Estimates from a network trained on simulations (not first-principles results):

Calculations on P-3m1 PdTe2(0001)/I4/mmm Na4OI2(001), coincidence cell 2 with ML-r2SCAN+rVV10 with HSE06 band edges (remark: this method failed a lab check) yield a p-SBH of 1.10 eV.

With ML-r2SCAN meta-GGA, we obtain for Al2Ir4RuSb (space group R-3m) a VLT (10 nm film) of 19.2 %.